Q: What does ML-r2SCAN+rVV10 give for Bi2Sc2Sr2As [I4/mmm]?
A: The interband ε2 (3 eV) is 11.6.

Task: estimate the ML-r2SCAN result for Zn4Zr3Ge2 [C2/m].
Answer: interband ε2 (3 eV) 15.7

Task: estimate the ML-r2SCAN result for BaMnAuP [P-1].
Answer: interband ε2 (3 eV) 9.0

Q: What does ML-r2SCAN give for PtRh3Co [Cmcm]?
A: The interband ε2 (3 eV) is 16.4.

Task: estimate the ML-r2SCAN result for Al5Au3Mg2 [Cmc21].
Answer: interband ε2 (3 eV) 16.5

Task: estimate the ML-r2SCAN result for Fe2GaAmBa2Te8 [Pmm2].
Answer: interband ε2 (3 eV) 7.25

Q: What does ML-r2SCAN give for Mn5AsBe4 [Immm]?
A: The interband ε2 (3 eV) is 13.4.

Task: estimate the ML-r2SCAN result for Mg3Zn21Co7NiAg4 [P-4m2].
Answer: interband ε2 (3 eV) 15.1

Q: What does ML-r2SCAN give for Sr9Ca3Hf3Tc28Pt9 [Cm]?
A: The interband ε2 (3 eV) is 17.0.

Q: What does ML-r2SCAN give for Ti6As5N10 [P21]?
A: The interband ε2 (3 eV) is 9.8.

Q: What does ML-r2SCAN give for Mg2In9Ga [P4/mmm]?
A: The interband ε2 (3 eV) is 4.17.

Task: estimate the ML-r2SCAN+rVV10 result for BiSc4PTe2 [P2/m].
Answer: interband ε2 (3 eV) 10.0

Q: What does ML-r2SCAN+U give for SbNiO3 [Pnma]?
A: The interband ε2 (3 eV) is 2.24.

Task: estimate the ML-r2SCAN result for Mo3Re2C4 [P63/mmc].
Answer: interband ε2 (3 eV) 22.8

Task: estimate the ML-r2SCAN result for Rh3Fe2Nb [P4mm].
Answer: interband ε2 (3 eV) 24.6

Task: estimate the ML-r2SCAN+rVV10 result for Pr3Sb2As2P6 [P4/mbm].
Answer: interband ε2 (3 eV) 15.8

Q: What does ML-r2SCAN give for Y4Ge7Au6 [Im-3m]?
A: The interband ε2 (3 eV) is 15.5.

Q: What does ML-r2SCAN give for In2NiLa5 [Pbam]?
A: The interband ε2 (3 eV) is 9.6.

Q: What does ML-r2SCAN give for Ni2Re3Co5Sc10 [I4/mcm]?
A: The interband ε2 (3 eV) is 15.4.

Q: What does ML-r2SCAN give for Th2FeZn10 [Pbam]?
A: The interband ε2 (3 eV) is 14.4.

Task: estimate the ML-r2SCAN result for Ru3ZrPd2 [P-3m1].
Answer: interband ε2 (3 eV) 20.4

Q: What does ML-r2SCAN give for NiCo4Ga6U6Sr [R3m]?
A: The interband ε2 (3 eV) is 18.5.

Task: estimate the ML-r2SCAN result for La2Ni3AsGa4 [P-4m2].
Answer: interband ε2 (3 eV) 10.8

Task: estimate the ML-r2SCAN result for Sr2HfSn9Ge4Ru6Au3 [R3].
Answer: interband ε2 (3 eV) 19.2